ScGaAl2O6 (space group R3); ML-DD-RSH-CAM with spin-orbit coupling; estimated bandgap 8.20 eV